## YMgTiS4 (space group Imma)
ML-r2SCAN results
me*: 1.0 m_0

## bismite-type Bi2O3(010) covered by Ni(001)
ML-r2SCAN+rVV10 with HSE06 band edges results
Schottky barrier Φn: 1.3 eV

## Cu3Zr2Mg (space group P-3m1, trigonal)
ML-r2SCAN results
plasma frequency ωp: 2.9 eV

## gold (space group Fm-3m, cubic), Cu at infinite dilution
ML-r2SCAN results
solution energy E_sol (elemental solute reference): 0.0 eV

## ScSB4 (space group Pbam, orthorhombic), (110) face
ML-r2SCAN results
γ_surf: 1.5 J m-2

## a-Te52Se31Ta17
ML-r2SCAN+rVV10 results
remark: a learned potential made the glass
Young's modulus E: 23 GPa

## GaCo4Mn3 (space group I4/mmm, tetragonal), (112) face
ML-RPBE results
Ead of H using RPBE: -0.7 eV

## GaTi4C2As (space group P-6m2, hexagonal)
ML-r2SCAN results
bulk modulus B: 161 GPa

## amorphous Sc2O3 on a GaAs substrate
ML-r2SCAN with hybrid band edges, after melting in r2SCAN results
remark: this method failed a lab check
conduction band discontinuity ΔEc (positive if higher in Sc2O3): 1.9 eV

## Mo-terminated CuAl2-type Mo2B(001) covered by Ni(111)
ML-r2SCAN+rVV10 results
remark: this method failed a lab check
ideal work of separation (W_sep): 5.2 J m-2

## Ga2S3 (space group Cc), Co on Ga's site
ML-HSE06 results
remark: further charges may be stable
acceptor ionization energy (0/−): 0.6 eV

## amorphous SiO2/HfO2 with an oxide layer of Bi
ML-r2SCAN results
remark: a learned potential made the glass; this method failed a lab check; the HfO2 is largely crystalline
Vth change: -0.72 V